Surrogate-model predictions

Task: estimate the estimated r2SCAN+rVV10 result for LaCu2(10-11) on top of RbSmO2(10-11) (remark: this method failed a lab check: work of separation).
Answer: work of separation 0.85 J/m²

Q: What does estimated r2SCAN+rVV10 give for MoSi2(001) on top of Bi2Te2Se(0001) (remark: this method failed a lab check: work of separation)?
A: The work of separation is 0.53 J/m².

Task: estimate the estimated r2SCAN+rVV10 result for I4/mmm NbPd3(101) on I4/mmm La2BiO2(101).
Answer: work of separation 2.62 J/m²

Task: estimate the estimated r2SCAN+rVV10 result for Nb2GaC(0001) on top of monoclinic MoO2(010).
Answer: work of separation 3.69 J/m²

Q: What does estimated r2SCAN+rVV10 give for the Fe(110)–B-terminated YB2(0001) interface (remark: this method has passed no lab check, and failed one on pairs that react)?
A: The work of separation is 5.71 J/m².

Task: estimate the estimated r2SCAN+rVV10 result for Pa-3 RuSe2(100) on R-3m CuAlO2(01-12).
Answer: work of separation 0.79 J/m²

Q: What does estimated r2SCAN+rVV10 give for Co2B(110) on top of InP(111)B (remark: this method failed a lab check: work of separation)?
A: The work of separation is 3.52 J/m².

Task: estimate the estimated r2SCAN+rVV10 result for Mo(110) on top of ε-GaSe(0001) (remark: this method failed a lab check: work of separation).
Answer: work of separation 1.23 J/m²

Task: estimate the estimated r2SCAN+rVV10 result for RuAl(110) on ZnTiO3(0001) (ilmenite structure) (remark: this method failed a lab check: a work of adhesion's change between two substrates).
Answer: work of separation 1.28 J/m²

Q: What does estimated r2SCAN+rVV10 give for PtS(100) on top of PbF2(110)?
A: The work of separation is 0.76 J/m².

Task: estimate the estimated r2SCAN+rVV10 result for R-3m Y2C(0001) on P63mc ZnO(0001)B (remark: this method failed a lab check: work of separation).
Answer: work of separation 3.43 J/m²

Q: What does estimated r2SCAN+rVV10 give for FeNi3(100) on top of Ta4N5(001)?
A: The work of separation is 2.86 J/m².

Task: estimate the estimated r2SCAN+rVV10 result for Ir3Si4(100) on top of TaO2(100).
Answer: work of separation 1.67 J/m²

Q: What does estimated r2SCAN+rVV10 give for Pm-3n Nb3Ge(100) on Fm-3m Co(110)?
A: The work of separation is 3.95 J/m².

Q: What does estimated r2SCAN+rVV10 give for CaSO4(100) on top of InSiTe3(0001)?
A: The work of separation is 0.24 J/m².

Task: estimate the estimated r2SCAN+rVV10 result for Zr5Te4(100) on top of Si(110) (remark: this method failed a lab check: work of separation).
Answer: work of separation 1.5 J/m²

Q: What does estimated r2SCAN+rVV10 give for Pd7Se4(110) on top of SrZnF4(101) (remark: this method failed a lab check: work of separation)?
A: The work of separation is 0.67 J/m².

Task: estimate the estimated r2SCAN+rVV10 result for Nb2GaC(0001) on top of Mo3Te4(11-20).
Answer: work of separation 2.2 J/m²

Q: What does estimated r2SCAN+rVV10 give for TiB2(10-11) on top of WS2(0001) (remark: this method failed a lab check: work of separation)?
A: The work of separation is 0.63 J/m².

Task: estimate the estimated r2SCAN+rVV10 result for FeSn(20-21) on top of SrCu2O2(100) (remark: this method failed a lab check: work of separation).
Answer: work of separation 1.25 J/m²

Task: estimate the estimated r2SCAN+rVV10 result for Cu2ZnGeTe4(001) on top of ZrOS(100).
Answer: work of separation 1.38 J/m²

Task: estimate the estimated r2SCAN+rVV10 result for HfB2(0001) on top of ZnTe(111)B (remark: this method failed a lab check: work of separation).
Answer: work of separation 2.42 J/m²

Q: What does estimated r2SCAN+rVV10 give for P63/mmc Zr(10-11) on Fm-3m NaCl(110) (remark: this method failed a lab check: work of separation)?
A: The work of separation is 0.79 J/m².

Task: estimate the estimated r2SCAN+rVV10 result for P63/mmc Sm(0001) on I4/mcm CuAl2(211).
Answer: work of separation 2.63 J/m²